Surrogate-model predictions

* SiC [F-43m], Na migration by the vacancy mechanism, 3C, on C's site, paired with a vacancy of C, charge +1: ML-estimated DFT-r2SCAN migration barrier 5.44 eV
* monoclinic ZrO2 [P2_1/c, #14], Zr-site Al neighboring Zr-site C (Al_Zr–C_Zr): ML-estimated DFT-HSE06 (remark: shallow levels aren't counted) charge-state transition level (+2/+1) referenced to the VBM 0.63 eV
* NiSi2 [Fm-3m, #225], V_Si-mediated Al_Si diffusion, fluorite-type: surrogate DFT-r2SCAN migration barrier 1.8 eV
* bixbyite In2O3 [Ia-3], Ba on In's site next to Be on In's site: ML-predicted DFT-HSE06 (remark: shallow levels aren't counted) charge-state transition level (+1/0) referenced to the VBM 0.77 eV
* TiC [Fm-3m, #225], V_Ti-mediated S_Ti diffusion, rock-salt: estimated DFT-r2SCAN migration barrier 4.95 eV
* zinc-blende ZnSe [F-43m], Ti on Zn's site next to Ti on Zn's site: ML-estimated DFT-HSE06 association energy ((Ti_Zn–Ti_Zn)^{0} formed from Ti_Zn^{0} + Ti_Zn^{0}, isolated defects minus complex) 0.22 eV
* baddeleyite-type HfO2, Mn interstitial neighboring a Na interstitial (Mn_i–Na_i): surrogate DFT-HSE06 (remark: shallow levels aren't counted) charge-state transition level (-1/-2) under the CBM 0.02 eV
* cubic Y2O3 [Ia-3], Li on Y's site next to Si on O's site: estimated DFT-HSE06 (remark: shallow levels aren't counted) charge-state transition level (-3/-4) referenced to the VBM 4.93 eV